# A fitted model's guesses for known or invented materials

formula	space group	case	functional	activation energy for migration [eV]
C$_{10}$H$_{10}$N$_6$O	C2/c, #15	C vacancy migration, ion charge: 1, path: the easiest	ML-r2SCAN on a learned potential's paths	1.01
Cd$_4$S$_3$Se	P-43m, #215	interstitial Cd diffusion, ion charge: 2, path: the easiest	ML-r2SCAN+rVV10 on a learned potential's paths	0.54
YSn$_2$TaN$_4$	P3m1, #156	interstitial N diffusion, path: the easiest	ML-r2SCAN on a learned potential's paths	1.04
Zr$_3$In$_{10}$	P6$_3$/mmc, #194	interstitial In diffusion, path: the easiest	ML-r2SCAN on a learned potential's paths	0.41
Gd$_2$MgO$_4$	I4$_1$/acd, #142	O vacancy migration, ion charge: -2, path: the easiest	ML-HSE06 on a learned potential's paths	0.51
ZnSiAs$_2$	I-42d, #122	Zn vacancy migration, ion charge: 2, path: the easiest	ML-r2SCAN on a learned potential's paths	1.31
BeZrO$_4$	P2/c, #13	interstitial Be diffusion, ion charge: 2, path: the easiest	ML-HSE06 on a learned potential's paths	0.95
Ti$_4$NbCo$_5$	P4/mmm, #123	Ti vacancy migration, path: the easiest	ML-r2SCAN on a learned potential's paths	1.06
K$_2$Ba$_2$(O$_2$)$_3$	I2$_1$3, #199	interstitial O diffusion, ion charge: 2, path: the easiest	ML-r2SCAN on a learned potential's paths	0.81
Pt$_3$CTe	P2$_1$, #4	interstitial Pt diffusion, path: the easiest	ML-r2SCAN on a learned potential's paths	0.73
Np$_2$PaTi$_{21}$O$_{24}$	Fm-3m, #225	O vacancy migration, path: the easiest	ML-r2SCAN on a learned potential's paths	2.24
Ti3AlC2	P63/mmc	Al migration by the interstitial mechanism, path: the easiest	ML-r2SCAN on a learned potential's paths	0.25
Cu$_4$TiSe$_4$	P-43m, #215	Cu vacancy migration, ion charge: 2, path: the easiest	ML-r2SCAN on a learned potential's paths	0.71
CaZnO$_2$	Pmc2$_1$, #26	Ca vacancy migration, ion charge: 2, path: the easiest	ML-HSE06 on a learned potential's paths	0.84
Na$_2$InIrS$_4$	R-3m, #166	S vacancy migration, ion charge: -2, path: the easiest	ML-HSE06 on a learned potential's paths	1.34
Na$_2$Al$_4$Zn$_3$	C2/c, #15	interstitial Al diffusion, path: the easiest	ML-r2SCAN on a learned potential's paths	0.41
calcium ferrite-type SrSc$_2$O$_4$	-	Sr vacancy migration, ion charge: 2, path: the easiest	ML-r2SCAN on a learned potential's paths	0.94
CaSiAs$_2$	I-42d, #122	interstitial Ca diffusion, ion charge: 2, path: the easiest	ML-r2SCAN on a learned potential's paths	0.29
MnAu$_2$TeO$_6$	C2, #5	interstitial Au diffusion, ion charge: 3, path: the easiest	ML-HSE06 on a learned potential's paths	0.71
Ba2H2NiO2Se2	I4/mmm	H migration by the interstitial mechanism, charge: 1, path: the easiest	ML-HSE06 on a learned potential's paths	0.34
Ca$_3$Ga$_2$Ge$_3$	Pnma, #62	interstitial Ge diffusion, path: the easiest	ML-r2SCAN on a learned potential's paths	0.55
Fe$_3$RhAs	Pm-3m, #221	As vacancy migration, path: the easiest	ML-r2SCAN on a learned potential's paths	1.18
Sr$_2$SiO$_4$	I4/mmm, #139	O vacancy migration, ion charge: -2, path: the easiest	ML-r2SCAN on a learned potential's paths	0.80
In$_2$AsP	P-4m2, #115	In vacancy migration, ion charge: 3, path: the easiest	ML-HSE06 on a learned potential's paths	1.56